triclinic Mo2Sn3O8(V2O7)2 (P-1); ML-r2SCAN+rVV10; bulk modulus: 40.1 GPa
cubic gallium arsenide (F-43m), Nb_As, under the most favorable growth conditions for the defect; ML-r2SCAN with HSE06 band edges (remark: further charges may be stable); formation energy with Fermi level in mid gap: 3.28 eV